Rough figures, taken from calculations and perturbed at random

| crystal | space group | case | method | remark | result |
|---|---|---|---|---|---|
| monoclinic HfO2 | P21/c | C on O's site next to Mg on Hf's site | approximate HSE06 | the host may rearrange around C_O–Mg_Hf(+4); C_O–Mg_Hf(+4) may not be converged | transition level above valence band (+4/+2) 1.95 eV |
| α-Al2O3 | - | single Zn atom replacing Al immediately neighbouring a single Si atom replacing Al | approximate HSE06 | some electrons of Si_Al–Zn_Al(-4) may be the host's own; Si_Al–Zn_Al(-4) may not be converged | position of the -2/-4 level above the VBM 8.03 eV |